Surrogate-model predictions

* gallium mononitride (GaN), molybdenum on the gallium site adjacent to germanium on the gallium site (Mo_{Ga}–Ge_{Ga}): ML-HSE pair binding energy (Ge_{Ga}• + Mo_{Ga}•• -> (Ge_{Ga}-Mo_{Ga})•••, positive if bound) -0.88 eV
* m-zirconium(IV) oxide, interstitial nickel atom adjacent to lanthanum on the zirconium site (Ni_{i}–La_{Zr}): estimated HSE pair binding energy (La_{Zr}′ + Ni_{i}′ -> (La_{Zr}-Ni_{i})′′, positive if bound) 0.23 eV
* β-trisilicon tetranitride, interstitial chromium atom adjacent to indium on the silicon site (Cr_{i}–In_{Si}): estimated HSE pair binding energy (neutral defects, positive if bound) 4.02 eV
* quartz-type germanium(IV) oxide, magnesium on the germanium site adjacent to lanthanum on the germanium site (Mg_{Ge}–La_{Ge}): ML-estimated HSE pair binding energy (E_F = E_v + E_g/2, positive if bound) 1.55 eV
* monoclinic hafnium(IV) oxide, sulfur on the oxygen site adjacent to sodium on the hafnium site (S_{O}–Na_{Hf}): ML-estimated HSE pair binding energy (neutral defects, positive if bound) 4.44 eV
* aluminium nitride (AlN), interstitial iron atom adjacent to zirconium on the aluminum site (Fe_{i}–Zr_{Al}): ML-predicted HSE pair binding energy (Zr_{Al}′ + Fe_{i}× -> (Zr_{Al}-Fe_{i})′, positive if bound) 1.05 eV
* indium gallium zinc oxide (InGaZnO4) [P2/m], zinc vacancy defect adjacent to tellurium on the oxygen site (Vac_{Zn}–Te_{O}), an ordered alloy: ML-estimated HSE pair binding energy (Te_{O}• + Vac_{Zn}• -> (Te_{O}-Vac_{Zn})••, positive if bound) 4.77 eV
* diamond cubic Si [Fd-3m], Au on Si's site next to interstitial N: surrogate HSE pair binding energy (Au_{Si}× + N_{i}× -> (Au_{Si}-N_{i})×, positive if bound) 1.46 eV
* bixbyite diindium trioxide, tellurium on the oxygen site adjacent to arsenic on the indium site (Te_{O}–As_{In}): ML-HSE pair binding energy (neutral defects, positive if bound) 1.16 eV
* ZrSiO4 [I41/amd], Hf on Zr's site next to Hf on Zr's site: ML-predicted HSE pair binding energy (Hf_{Zr}× + Hf_{Zr}• -> (Hf_{Zr}-Hf_{Zr})•, positive if bound) 0.04 eV
* low quartz (silicon(IV) oxide), interstitial copper atom adjacent to boron on the silicon site (Cu_{i}–B_{Si}): ML-HSE pair binding energy (neutral defects, positive if bound) 6.24 eV
* HfZrO4 [Pc], Cd on Zr's site next to Mn on Hf's site, an ordered alloy: ML-HSE pair binding energy (Cd_{Zr}′ + Mn_{Hf}× -> (Cd_{Zr}-Mn_{Hf})′, positive if bound) 0.58 eV
* beta-gallium sesquioxide, interstitial lithium atom adjacent to a gallium vacancy defect (Li_{i}–Vac_{Ga}): ML-predicted HSE pair binding energy (Vac_{Ga}′′ + Li_{i}• -> (Vac_{Ga}-Li_{i})′, positive if bound) 2.42 eV
* CuAu-I ordered InGaAs2 [P-4m2], gallium vacancy defect adjacent to lanthanum on the gallium site (Vac_{Ga}–La_{Ga}), an ordered alloy: estimated HSE pair binding energy (La_{Ga}× + Vac_{Ga}′ -> (La_{Ga}-Vac_{Ga})′, positive if bound) 0.53 eV
* zinc-blende CdTe [F-43m], Zn on Cd's site next to interstitial F: ML-HSE pair binding energy (p-type limit, E_F = E_v, positive if bound) 0.07 eV
* romarchite (tin(II) oxide), cadmium on the tin site adjacent to beryllium on the tin site (Cd_{Sn}–Be_{Sn}): estimated HSE pair binding energy (Be_{Sn}× + Cd_{Sn}′′ -> (Be_{Sn}-Cd_{Sn})′′, positive if bound) 0.32 eV
* ceria (ceric oxide), yttrium on the cerium site adjacent to cadmium on the cerium site (Y_{Ce}–Cd_{Ce}): estimated HSE pair binding energy (Cd_{Ce}× + Y_{Ce}′ -> (Cd_{Ce}-Y_{Ce})′, positive if bound) 0.65 eV
* C-type yttrium sesquioxide, interstitial nitrogen atom adjacent to gallium on the oxygen site (N_{i}–Ga_{O}): ML-predicted HSE pair binding energy (Ga_{O}′ + N_{i}′ -> (Ga_{O}-N_{i})′′, positive if bound) 1.06 eV
* 4H-carborundum, sulfur on the carbon site adjacent to platinum on the silicon site (S_{C}–Pt_{Si}): surrogate HSE pair binding energy (Pt_{Si}′ + S_{C}•• -> (Pt_{Si}-S_{C})•, positive if bound) 1.75 eV
* diamond (carbon), substitutional lanthanum dopant adjacent to a substitutional arsenic dopant (La_{C}–As_{C}): estimated HSE pair binding energy (neutral defects, positive if bound) 3.31 eV
* alpha-Al2O3 [R-3c], Cl on O's site next to Nb on Al's site: ML-estimated HSE pair binding energy (p-type limit, E_F = E_v, positive if bound) -0.73 eV
* germanium (Ge), substitutional zinc dopant adjacent to a substitutional indium dopant (Zn_{Ge}–In_{Ge}): estimated HSE pair binding energy (In_{Ge}′ + Zn_{Ge}′′ + h⁺ -> (In_{Ge}-Zn_{Ge})′′, positive if bound) -0.27 eV
* A-type lanthanum sesquioxide, lanthanum vacancy defect adjacent to a lanthanum antisite on the oxygen site (Vac_{La}–La_{O}): ML-HSE pair binding energy (n-type limit, E_F = E_c, positive if bound) 1.03 eV
* gallium monophosphide (GaP), indium on the gallium site adjacent to beryllium on the gallium site (In_{Ga}–Be_{Ga}): ML-HSE pair binding energy (Be_{Ga}′ + In_{Ga}× -> (Be_{Ga}-In_{Ga})′, positive if bound) 0.05 eV
* indium monophosphide (InP), manganese on the indium site adjacent to carbon on the phosphorus site (Mn_{In}–C_{P}): surrogate HSE pair binding energy (C_{P}′ + Mn_{In}× -> (C_{P}-Mn_{In})′, positive if bound) 0.06 eV
* bromellite (beryllium monoxide), beryllium vacancy defect adjacent to yttrium on the beryllium site (Vac_{Be}–Y_{Be}): ML-HSE pair binding energy (neutral defects, positive if bound) 8.53 eV
* magnesium monoxide (MgO), interstitial chromium atom adjacent to hafnium on the magnesium site (Cr_{i}–Hf_{Mg}): surrogate HSE pair binding energy (Hf_{Mg}• + Cr_{i}× -> (Hf_{Mg}-Cr_{i})•, positive if bound) 0.86 eV
* rutile titanium(IV) oxide [P42/mnm], interstitial potassium atom adjacent to lithium on the titanium site (K_{i}–Li_{Ti}): ML-estimated HSE pair binding energy (Li_{Ti}′ + K_{i}• -> (Li_{Ti}-K_{i})×, positive if bound) 0.44 eV
* cubic boron monoarsenide, potassium on the boron site adjacent to fluorine on the arsenic site (K_{B}–F_{As}): ML-estimated HSE pair binding energy (F_{As}• + K_{B}× -> (F_{As}-K_{B})•, positive if bound) 3.32 eV
* zinc-blende GaAs [F-43m], Be on Ga's site next to interstitial F: ML-HSE pair binding energy (neutral defects, positive if bound) 1.03 eV
* tetragonal strontium titanium trioxide [I4/mcm], interstitial carbon atom adjacent to tellurium on the oxygen site (C_{i}–Te_{O}): ML-HSE pair binding energy (Te_{O}× + C_{i}′′ -> (Te_{O}-C_{i})′′, positive if bound) 0.31 eV
* c-boron nitride, interstitial vanadium atom adjacent to sodium on the boron site: ML-HSE pair binding energy (neutral defects, positive if bound) 8.13 eV